Estimates for ideal, clean interfaces

the orthorhombic IrGe(001)/polar orthorhombic ZrO<sub>2</sub>(100) interface was studied in estimated r2SCAN+rVV10 (remark: this method failed a lab check: work of separation), where its interfacial work of separation equals 1.1 J/m².

the body-centered cubic Nb(111)/trigonal AgScSe<sub>2</sub>(10-12) interface was studied in estimated r2SCAN+rVV10 (remark: this method failed a lab check: work of separation), where its interfacial work of separation equals 2.3 J/m².

Within estimated r2SCAN+rVV10, P-6m2 ZrTe(10-11) on Pm-3m YbIn(111) is found to have an interfacial work of separation of 2 J/m².

Within estimated r2SCAN+rVV10, the body-centered cubic Mo(110)/rhombohedral BaTiO<sub>3</sub>(11-20) interface (remark: this method failed a lab check: work of separation) is found to have an interfacial work of separation of 1.8 J/m².

Within estimated r2SCAN+rVV10, P6/mmm TiB2(10-11) on P63/mmc PdTe(10-10) is found to have an interfacial work of separation of 1.7 J/m².

the TaN(10-10) [P-6m2]/orthorhombic SiSe<sub>2</sub>(110) interface was studied in estimated r2SCAN+rVV10 (remark: this method failed a lab check: work of separation), where its interfacial work of separation equals 0.3 J/m².

Within estimated r2SCAN+rVV10, the cubic LaRu<sub>2</sub>(100)/cubic Nb<sub>3</sub>Sn(110) interface is found to have an interfacial work of separation of 4.5 J/m².

the orthorhombic CuTe(001)/orthorhombic PdSi(101) interface was studied in estimated r2SCAN+rVV10, where its interfacial work of separation equals 0.8 J/m².